| Crystal | Space group | Theory | Average sound velocity [km/s] |
|---|---|---|---|
| V6Al7TiCa | #44 | ML-DFT (r2SCAN) | 4.6 |